Machine-learning estimates, not calculations

{"formula": "rutile GeO2", "case": "first-neighbour pair formed by one S atom in place of a host O atom and one Mn atom in an interstitial position", "xc": "ML-estimated HSE06", "binding energy for S_O(0) + Mn_i(+3) → S_O–Mn_i(+3) [eV]": 0.4}
{"formula": "diamond (C)", "case": "complex of a Sb atom occupying a C site and a C vacancy", "xc": "ML-predicted HSE06", "complex binding energy, Sb_C(+1) + v_C(-1) → Sb_C–v_C(0) [eV]": 9.06}
{"formula": "4H-SiC", "sg": "P63mc", "case": "nearest-neighbour configuration of the N interstitial and one F atom in an interstitial position", "xc": "surrogate HSE06", "remark": "shallow levels aren't counted", "distance of the +2/+1 level below the conduction band [eV]": 2.29}
{"formula": "cuprite Cu2O", "case": "first-neighbour pair formed by O at an interstitial site and a single Si atom replacing O", "xc": "ML-HSE06", "complex binding energy for total charge +2 [eV]": 2.06}
{"formula": "sphalerite ZnTe", "case": "extra Na atom between lattice sites immediately neighbouring one Na atom in an interstitial position", "xc": "ML-estimated HSE06", "stabilization energy of the pair in Na_i(+1) + Na_i(+1) + 2 e⁻ → Na_i–Na_i(0) [eV]": -0.06}
{"formula": "zinc-blende SiGe", "sg": "F-43m", "case": "first-neighbour pair formed by B occupying one Ge site and the Li_i defect, an ordered alloy", "xc": "ML-HSE06", "binding energy, neutral complex from neutral partners [eV]": 1.39}
{"formula": "wurtzite GaN", "sg": "P63mc", "case": "C replacing a Ga atom next to a F_i interstitial", "xc": "surrogate HSE06", "remark": "shallow levels aren't counted", "distance of the +1/0 level below the conduction band [eV]": 2.27}
{"formula": "zinc-blende BAs", "case": "Cr atom at an interstitial site in charge state +2", "xc": "estimated r2SCAN", "rate-limiting migration barrier [eV]": 2.03}
{"formula": "α-Al2O3", "case": "Y replacing an Al atom beside Sn substituting for Al", "xc": "ML-predicted HSE06", "remark": "shallow levels aren't counted", "+1/-1 thermodynamic level (from VBM) [eV]": 5.73}
{"formula": "monoclinic HfO2", "case": "In on Hf's site next to interstitial N", "xc": "estimated HSE06", "binding energy evaluated at the conduction band's bottom [eV]": -0.42}
{"formula": "zircon, ZrSiO4", "case": "complex of one Ca atom in place of a host Si atom and the Ca_Si substitutional defect at nearest-neighbour separation", "xc": "surrogate HSE06", "binding energy with pair and constituents neutral [eV]": 1.79}
{"formula": "wurtzite AlN", "sg": "P63mc", "case": "P on Al's site next to interstitial Co", "xc": "ML-predicted HSE06", "neutral binding energy [eV]": 1.73}
{"formula": "monoclinic ZrO2", "case": "Te_O-V_O complex", "xc": "ML-estimated HSE06", "remark": "shallow levels aren't counted", "ε(+6/+4) − E_V [eV]": 0.64}
{"formula": "HfZrO4", "sg": "Pc", "case": "Mg_Hf substitutional defect paired with In substituting for Hf at nearest-neighbour distance, an ordered alloy", "xc": "ML-estimated HSE06", "binding energy (positive if they attract) (In_Hf(-1) + Mg_Hf(-2) → In_Hf–Mg_Hf(-3)) [eV]": -0.22}
{"formula": "wurtzite ZnO", "case": "Cu_Zn-Ti_Zn complex", "xc": "ML-estimated HSE06", "binding energy, neutral complex from neutral partners [eV]": 0.6}
{"formula": "diamond cubic Si", "sg": "Fd-3m", "case": "chromium interstitial paired with a H_i interstitial", "xc": "surrogate HSE06", "remark": "shallow levels aren't counted", "CBM-referenced depth of ε(+1/0) [eV]": 0.9}
{"formula": "SnO2", "sg": "P42/mnm", "case": "interstitial S diffusion, rutile, charge 0", "xc": "ML-estimated r2SCAN", "migration enthalpy [eV]": 0.57}
{"formula": "beta-Si3N4", "sg": "P63/m", "case": "Mn on Si's site next to interstitial Mn", "xc": "ML-estimated HSE06", "remark": "shallow levels aren't counted", "+2/+1 thermodynamic level below the CBM [eV]": 4.78}
{"formula": "crystalline InGaZnO4, with Ga and Zn ordered in rows", "case": "Sr on Ga's site next to Y on Ga's site", "xc": "ML-estimated HSE06", "binding energy (positive if they attract) (between neutral defects) [eV]": 0.12}
{"formula": "In0.5Ga0.5As, with In and Ga in alternate (001) planes (the real alloy is mostly random)", "case": "nearest-neighbour pair of the As vacancy and Fe substituting for In", "xc": "ML-HSE06", "complex binding energy with E_F at the valence band's top [eV]": 0.29}
{"formula": "zinc-blende ZnS", "case": "interstitial H beside substitutional Zr on the Zn sublattice", "xc": "estimated HSE06", "binding energy of the complex formed via Zr_Zn(+1) + H_i(-1) → Zr_Zn–H_i(0) [eV]": 1.17}
{"formula": "magnesium monoxide", "case": "vanadium interstitial defect neighboring sodium at the magnesium position", "xc": "ML-HSE06 hybrid DFT", "remark": "shallow levels aren't counted", "transition level below conduction band (+1/0) [eV]": 2.11}
{"formula": "InP", "sg": "F-43m", "case": "Au_int [+1], zinc-blende", "xc": "ML-predicted r2SCAN", "rate-limiting migration barrier [eV]": 0.67}
{"formula": "cubic In2O3", "case": "Al on In's site next to Ca on In's site", "xc": "ML-estimated HSE06", "remark": "shallow levels aren't counted", "transition level above valence band (+2/+1) [eV]": 0.13}